Surrogate-model predictions

estimated r²SCAN+rVV10 gives Pt(110) on YNi2(110) a work of interfacial separation of 5 J/m².
estimated r²SCAN+rVV10 gives Y4C5(010) on Ca2AsI(10-14) (remark: this method failed a lab check: work of separation) a work of interfacial separation of 1 J/m².